Surrogate-model predictions

* cubic scandium oxide (space group Ia-3), hydrogen–germanium complex (H_i–Ge_Sc): ML-HSE06 hybrid DFT (remark: shallow levels aren't counted) ε(0/2−) − Ev 4.49 eV
* wurtzite gallium nitride (space group P63mc), nitrogen–arsenic complex (N_Ga–As_Ga): ML-HSE06 hybrid DFT complex binding energy (positive if bound) for (As_Ga-N_Ga)^•• formed from As_Ga^•• + N_Ga^× 0.93 eV